Properties predicted by machine learning for materials that may not exist (not first-principles results).

We ran ML-r²SCAN with HSE06 band edges on YGe on 4H-SiC(0001) (remark: this method failed a lab check) and found that its barrier height ΦBn is 1.15 eV. We ran ML-r²SCAN with HSE06's shift on glassy Si0.73B0.27O1.11N0.5 (remark: a learned potential made the glass; this method failed a lab check) and found that its estimated optical band gap Eg from the Tauc plot is 5.47 eV.